Machine-learned estimates follow: all values approximate what the named method would give, and none is a calculation or measurement. Some random noise has been added.

The binding energy (positive if they attract) (between neutral defects) obtained with surrogate HSE06 for the O(F)-O(F) complex in fluorite CaF2 is 1.23 eV.
In surrogate HSE06, the complex binding energy (neutral defects, energy cost of separating the pair) associated with a S atom occupying an O lattice site adjacent to the Ag interstitial in alpha-Al$_{2}$O$_{3}$ (R$\bar{3}$c, No. 167) is about 0.46 eV.
[surrogate HSE06] The E_bind for neutral defects (energy cost of separating the pair) for the vacancy–Co complex (V_W–Co_i) in 2H-tungsten(IV) selenide is 3.12 eV.
The entry for an extra ruthenium atom on the monolayer and calcium substituting for Mo side by side in MoSe2 monolayer records the surrogate HSE06 pair binding energy (energy of the isolated neutral defects minus that of the neutral pair) as about 1.4 eV.
In the surrogate HSE06 description of a complex of substitutional Mg on the Hf site and a F interstitial in HfZrO4 (Pc, no. 7, modeled as an ordered alloy), the pair binding energy (> 0 is attractive) for neutral pair from neutral constituents is about 0.7 eV.
The surrogate HSE06 binding energy (positive if they attract) (between neutral defects) for a defect pair of the O vacancy and Ce-site Nb in ceria (CeO2) is 1.09 eV.
Q: What is the surrogate HSE06 binding energy (positive if they attract) (between neutral defects) for interstitial F next to interstitial Li in Si2N2O (Cmc21)? A: 4.4 eV.
At the surrogate HSE06 level, the pairing energy for neutral pair from neutral constituents (energy cost of separating the pair) for Hf on Sc's site next to W on Sc's site in cubic Sc2O3 (Ia-3) is -0.5 eV.
If surrogate HSE06 is used for S on O's site next to interstitial Zn in cubic Sc2O3 (Ia-3), the resulting binding energy (positive if they attract) (between neutral defects) is about 0.3 eV.
The surrogate HSE06 pair binding energy (neutral defects, isolated defects minus complex) for the phosphorus–sulfur complex (P<sub>As</sub>–S<sub>i</sub>) in AlAs is about 0.5 eV.
Estimated binding energy E_b (neutral defects, positive if bound) for a complex of a Mn-on-Ga substitution and a Mo interstitial defect in gallium nitride (surrogate HSE06): about 2.25 eV.
For an Ag–Sn defect pair (Ag<sub>i</sub>–Sn<sub>Si</sub>) in 3C-SiC (F-43m, no. 216), surrogate HSE06 gives the E<sub>bind</sub> (neutral pair from neutral constituents, positive if bound) as 0.9 eV.
Estimated association energy for neutral defects (energy released on pairing) for a Bi-on-O substitution complexed with Mn in an interstitial position in C-type yttrium(III) oxide (surrogate HSE06): about 2.7 eV.
For the neutral-pair binding energy (positive when the pair is more stable than its separate neutral parts) of the first-neighbour pair formed by the platinum adatom and the yttrium-on-Mo substitution in MoS2 monolayer, surrogate HSE06 yields 2.35 eV.
Estimated binding energy (positive if they attract) (between neutral defects) for the O-Y pair (Oᵢ–Y_Ga) in GaAs (surrogate HSE06): 1.1 eV.
With exchange and correlation described by surrogate HSE06, the complex binding energy (neutral pair from neutral constituents, positive means attraction) for a complex of Cl in an interstitial position and N in an interstitial position in indium phosphide (InP) is 2.1 eV.
